Machine-learning estimates for known or invented materials.

Calculations on Sb on Te's site in AgAlTe2 (Ibam) with ML-HSE06 hybrid DFT (remark: further charges may be stable) yield a (+/0) level relative to the valence band maximum of 0.04 eV.

Calculations on amorphous SiO2/HfO2 with an oxide layer of 75% Sm and 25% Sn with ML-r2SCAN meta-GGA (remark: a learned potential made the glass; this method failed a lab check; the HfO2 is largely crystalline) yield a Vth shift of -0.395 V.

With ML-r2SCAN meta-GGA, we obtain for the NbO/H-terminated diamond(110) interface an areal energy density of the interface of -0.76 J m-2.

Calculations on CsAuI4 (C2/c, #15) with ML-r²SCAN+rVV10 yield a formation energy of -0.65 eV per atom.

Calculations on non-crystalline Zr12Te44S44 with ML-r²SCAN+rVV10 (remark: a learned potential made the glass) yield a gravimetric density of 4.44 g/cc.

Calculations on non-crystalline (SiO2)0.736(B2O3)0.149(GeO2)0.115 with ML-r2SCAN meta-GGA (remark: a learned potential made the glass) yield a static relative permittivity εr of 3.82.

Calculations on non-crystalline Ta0.65Si0.35O1.163N0.775 with an ML model of a learned potential yield a specific mass of 6.03 g/cc.

Calculations on non-crystalline Si0.94Y0.06O0.207N1.175 with ML-r²SCAN+rVV10 (remark: a learned potential made the glass) yield an elastic modulus of 222 GPa.